ML estimates for known or invented materials

ML-DFT-PBEsol run on ordered In₀.₅Al₀.₅(100) (space group P2₁3) finished: workfunction = 4.1 eV
ML-DFT-r2SCAN run on Nd₇VO₄Se₈ (space group Pmm2) finished: formation enthalpy = -2.7 eV atom⁻¹
ML-r²SCAN+rVV10 run on Bi₄GeS₃ (space group I4/mmm) finished: formation enthalpy = -0.1 eV atom⁻¹
ML-DFT-HSE06 run on PbSnP4N8 (space group R3m) finished: electronic part of the relative permittivity (εel) = 5.0
an ML model of a dielectric-dependent hybrid+SOC run on β-(AlₓGa₁₋ₓ)₂O₃ (x = 0.25)/β-Al₁.₂₅In₀.₅Ga₀.₂₅O₃ heterojunction, (010) orientation, at the in-plane lattice constant of β-Al₀.₂₅Ga₁.₇₅O₃ (remark: this method failed a lab check) finished: VBO (β-Al₀.₅Ga₁.₅O₃ − β-Al₁.₂₅In₀.₅Ga₀.₂₅O₃) = 0.2 eV
ML-r²SCAN with HSE06 band edges run on ZrW₂ deposited on 4H-SiC (0001) (remark: this method failed a lab check) finished: n-type barrier height = 1.1 eV
ML-DFT-HSE06 run on copper niobate (space group P222) finished: estimated Eg = 3.5 eV
ML-DFT-r2SCAN run on LiAgTiF₆ (space group P321) finished: shear modulus of elasticity = 13 GPa
ML-DFT-r2SCAN run on amorphous Si56Ga36Sr8 oxide (remark: a learned potential made the glass) finished: formation energy E_f = -2.7 eV atom⁻¹
an ML model of a dielectric-dependent hybrid+SOC run on β-Al₁.₂₅In₀.₂₅Ga₀.₅O₃/β-(AlₓGa₁₋ₓ)₂O₃ (x = 0.75) heterojunction, (010) orientation, at the in-plane lattice constant of β-Al₀.₂₅Ga₁.₇₅O₃ (remark: this method failed a lab check) finished: CBO (β-Al₁.₅Ga₀.₅O₃ − β-Al₁.₂₅In₀.₂₅Ga₀.₅O₃) = 0.8 eV
ML-DFT-r2SCAN run on BaTa₁₂ (space group Im3̄) (remark: without LO-TO splitting) finished: highest phonon wavenumber at q = 0 (without LO–TO splitting) = 208 cm-1
ML-r²SCAN with HSE06 band edges run on NbNi₃ deposited on GaN (0001) (remark: this method failed a lab check) finished: n-type barrier height = 1.0 eV
ML-DFT-r2SCAN run on La₆Cd₅Ag (space group Cmmm) finished: plasma frequency ωp = 3.0 eV
ML-DFT-r2SCAN run on SrTiN₂ (space group Cccm) finished: high-frequency dielectric constant ε∞ (r2SCAN) = 7.1
ML-r²SCAN and r²SCAN+rVV10 run on Ba₃H₃ICl₂ (space group P4/nmm) finished: electronic part of the relative permittivity (εel) = 3.6
ML-r²SCAN+U run on Ru₃(P₂O₇)₂ (space group P1̄) finished: bulk modulus B = 86 GPa
ML-r²SCAN+rVV10 run on amorphous 54.2HfO₂-20.5P₂O₅-25.3BaO (mol%) (remark: a learned potential made the glass) finished: dens. = 5.9 g/cm^3
ML-DFT-r2SCAN run on BaAu₂S₄ (space group P2₁/c) (remark: without LO-TO splitting) finished: highest phonon wavenumber at q = 0 (without LO–TO splitting) = 401 cm-1
ML-DFT-r2SCAN run on Ca9TcO9 (space group P4/nmm) finished: formation enthalpy = -2.9 eV atom⁻¹
ML-DFT-r2SCAN run on Zr3Si2Ge (space group Pnma) finished: αV/3 at 300 K = 8 10⁻⁶/K
ML-DFT-r2SCAN run on amorphous Si85Mg12Y3 oxide (remark: a learned potential made the glass) finished: formation energy E_f = -2.9 eV atom⁻¹
ML-DFT-HSE06 run on CaB2O4 (space group R-3c), (01-12) surface, from the bulk band edges finished: valence band maximum below the vacuum level = 7.9 eV
ML-DFT-r2SCAN run on amorphous SiO₂/HfO₂ gate stack with 75% Ga–25% La oxide dipole layer (remark: a learned potential made the glass; this method failed a lab check; the HfO2 is largely crystalline) finished: threshold voltage shift = -0.15 V
ML-r²SCAN+rVV10 run on KCaMg₄(110) (space group F4̄3m) finished: workfunction = 3.1 eV
ML-r²SCAN+U run on ZnEr₂MgO₅ (space group Immm) finished: bulk modulus B = 166 GPa
ML-DFT-r2SCAN run on Sc₃HfS₄ (space group Pmm2) finished: electron-phonon resistivity at 300 K = 48 uOhm cm
ML-r²SCAN+rVV10 run on amorphous Ge₁₅Se₄₀Te₄₅ (remark: a learned potential made the glass) finished: Young's modulus E = 17 GPa
ML-HSE06+SOC run on AlₓGa₁₋ₓSb (x = 0.5)/Zn₀.₁₂₅Cd₀.₅₆₂₅Mg₀.₃₁₂₅Se heterojunction, (001) orientation, at the in-plane lattice constant of GaSb (remark: this method failed a lab check) finished: CBO (Zn₀.₁₂₅Cd₀.₅₆₂₅Mg₀.₃₁₂₅Se − Al₀.₅Ga₀.₅Sb) = -0.8 eV
ML-DFT-HSE06 run on BaSr₂Ge₅ (space group Fdd2) finished: estimated Eg = 0.0 eV
ML-r²SCAN+rVV10 run on Tl₂RuBr₆ (space group C2/m), neutral v_Tl center, at the Tl-rich extreme finished: energy of formation = 1.9 eV
an ML model of the study of adsorption in HSE06 (starting from r²SCAN's structures) run on W₂O₃(PO₄)₂(100) (space group P4₂/m) finished: hydrogen adsorption energy calculated with the HSE06 hybrid functional = -0.3 eV
ML-DFT-r2SCAN run on SrLa₂NiTe₅(010) (space group Cm) finished: valence band maximum below the vacuum level = 4.8 eV